# Surrogate-model predictions for real and hypothetical materials

ML-DFT (r2SCAN) run on a-Si–Al–Nb–Zr–O–N (16.7 at.% Si, 8.2 at.% Al, 6.4 at.% Nb, 4.3 at.% Zr, 52.8 at.% O and 11.6 at.% N) (remark: a learned potential made the glass) finished: dielectric constant κ (static) = 10
ML-DFT (r2SCAN) run on amorphous Si81Zn19 oxide (remark: a learned potential made the glass) finished: dielectric constant κ (static) = 4.8
ML-DFT (r2SCAN) run on a-Hf–B–O–N (20 at.% Hf, 18.5 at.% B, 49.2 at.% O and 12.3 at.% N) (remark: a learned potential made the glass) finished: dielectric constant κ (static) = 13
ML-DFT (r2SCAN) run on a-Al–Hf–Si–O (13.5 at.% Al, 12.8 at.% Hf, 9.3 at.% Si and 64.4 at.% O) (remark: a learned potential made the glass) finished: dielectric constant κ (static) = 10
ML-DFT (r2SCAN) run on a-Hf–Al–O–N (26.4 at.% Hf, 10.8 at.% Al, 50.2 at.% O and 12.6 at.% N) (remark: a learned potential made the glass) finished: dielectric constant κ (static) = 18
ML-DFT (r2SCAN) run on a-Si–Mg–O–N (35.7 at.% Si, 7.8 at.% Mg, 11.3 at.% O and 45.2 at.% N) (remark: a learned potential made the glass) finished: dielectric constant κ (static) = 9
ML-DFT (r2SCAN) run on a-SiN:H (30 at.% Si, 55 at.% N and 15 at.% H, density 1.916 g/cm³) (remark: a learned potential made the glass) finished: dielectric constant κ (static) = 5.2
ML-DFT (r2SCAN) run on amorphous Ti87Zr13 oxide (remark: a learned potential made the glass) finished: dielectric constant κ (static) = 31
ML-DFT (r2SCAN) run on a-GeSeS (atomic ratio Ge:Se:S = 26:46:28) (remark: a learned potential made the glass) finished: dielectric constant κ (static) = 6.6
ML-DFT (r2SCAN) run on a-Hf–Zr–O–N (20.7 at.% Hf, 14.4 at.% Zr, 54.5 at.% O and 10.4 at.% N) (remark: a learned potential made the glass) finished: dielectric constant κ (static) = 23
ML-DFT (r2SCAN) run on amorphous Ge47Ga21Te19S13 (remark: a learned potential made the glass) finished: dielectric constant κ (static) = 20
ML-DFT (r2SCAN) run on amorphous W92Zr8 oxynitride with 95% N (remark: a learned potential made the glass) finished: dielectric constant κ (static) = 20
ML-DFT (r2SCAN) run on a-In–Al–Zn–Sn–O (19.9 at.% In, 11 at.% Al, 6.5 at.% Zn, 3.3 at.% Sn and 59.3 at.% O) (remark: a learned potential made the glass) finished: dielectric constant κ (static) = 14
ML-DFT (r2SCAN) run on amorphous Si69Al27Zr4 oxynitride with 51% N (remark: a learned potential made the glass) finished: dielectric constant κ (static) = 8
ML-DFT (r2SCAN) run on a-SnSbTeS (atomic ratio Sn:Sb:Te:S = 23:7:40:30) (remark: a learned potential made the glass) finished: dielectric constant κ (static) = 30
ML-DFT (r2SCAN) run on amorphous Si47Mg40Mn13 oxide (remark: a learned potential made the glass) finished: dielectric constant κ (static) = 7.3
ML-DFT (r2SCAN) run on a-Zn–In–Sn–Hf–O (17.6 at.% Zn, 15.9 at.% In, 6.3 at.% Sn, 2.1 at.% Hf and 58.2 at.% O) (remark: a learned potential made the glass) finished: dielectric constant κ (static) = 16
ML-DFT (r2SCAN) run on amorphous Al38Si33Ba29 oxynitride with 24% N (remark: a learned potential made the glass) finished: dielectric constant κ (static) = 10
ML-DFT (r2SCAN) run on amorphous Zr78Si13Fe9 oxide (remark: a learned potential made the glass) finished: dielectric constant κ (static) = 20
ML-DFT (r2SCAN) run on a-Si–Ge–P–O (17.4 at.% Si, 7.7 at.% Ge, 7.1 at.% P and 67.8 at.% O) (remark: a learned potential made the glass) finished: dielectric constant κ (static) = 4.5
ML-DFT (r2SCAN) run on a-BiH (atomic ratio Bi:H = 68:32, density 1.691 g/cm³) (remark: a learned potential made the glass) finished: dielectric constant κ (static) = 25
ML-DFT (r2SCAN) run on a-W–Hf–O–N (28.7 at.% W, 3.2 at.% Hf, 19.8 at.% O and 48.4 at.% N) (remark: a learned potential made the glass) finished: dielectric constant κ (static) = 20
ML-DFT (r2SCAN) run on a-In–Ge–Ca–Zn–O (12.8 at.% In, 10.8 at.% Ge, 9.9 at.% Ca, 7.9 at.% Zn and 58.6 at.% O) (remark: a learned potential made the glass) finished: dielectric constant κ (static) = 13
ML-DFT (r2SCAN) run on amorphous Nb42In28P23Ge7 oxide (remark: a learned potential made the glass) finished: dielectric constant κ (static) = 14
ML-DFT (r2SCAN) run on a-GeBSe (atomic ratio Ge:B:Se = 8:24:68) (remark: a learned potential made the glass) finished: dielectric constant κ (static) = 7.2
ML-DFT (r2SCAN) run on a-Sn–Al–Ga–O (27 at.% Sn, 3.8 at.% Al, 3.8 at.% Ga and 65.4 at.% O) (remark: a learned potential made the glass) finished: dielectric constant κ (static) = 14
ML-DFT (r2SCAN) run on amorphous Si80Zr11P9 oxide (remark: a learned potential made the glass) finished: dielectric constant κ (static) = 4.6
ML-DFT (r2SCAN) run on a-Hf–Si–Y–O (25.7 at.% Hf, 5.4 at.% Si, 2.7 at.% Y and 66.2 at.% O) (remark: a learned potential made the glass) finished: dielectric constant κ (static) = 16
ML-DFT (r2SCAN) run on amorphous Ta73Ga22Hf5 oxide (remark: a learned potential made the glass) finished: dielectric constant κ (static) = 16
ML-DFT (r2SCAN) run on amorphous Hf59P35Ta6 oxide (remark: a learned potential made the glass) finished: dielectric constant κ (static) = 11
ML-DFT (r2SCAN) run on amorphous Si80B20 oxynitride with 52% N (remark: a learned potential made the glass) finished: dielectric constant κ (static) = 5.8
ML-DFT (r2SCAN) run on a-Si–B–Hf–O (25.6 at.% Si, 7.6 at.% B, 1.4 at.% Hf and 65.4 at.% O) (remark: a learned potential made the glass) finished: dielectric constant κ (static) = 4.0